Surrogate-model predictions

{"compound": "3C-SiC", "system": "nearest-neighbor pair of sulfur on the carbon site and substitutional silver on the carbon sublattice", "method": "ML-estimated HSE06", "energy released by the reaction Ag_C(+1) + S_C(+2) → Ag_C–S_C(+3) [eV]": -0.44}